{"compound": "cubic PbS(111) covered by rhombohedral MgAl2Se4(0001)", "method": "ML-r2SCAN+rVV10 with HSE06 band edges", "valence offset (film less substrate) [eV]": -1.41}